Surrogate-model predictions

Formula & Functional & Separation work [J/m2] \\
\hline
P4/mmm TiAl(001) on Pm-3m TmIn3(100) & ML-predicted r2SCAN+rVV10 & 3.4 \\
R-3c Zr3O(0001) on P-62m Pd2Ge(11-21) & ML-predicted r2SCAN+rVV10 & 3.8 \\
CaAg(001) on a Pd$_3$Te$_2$(010) substrate & ML-predicted r2SCAN+rVV10 & 2.1 \\
ZrN(100) on a VNi$_3$(101) substrate & ML-predicted r2SCAN+rVV10 & 3.4 \\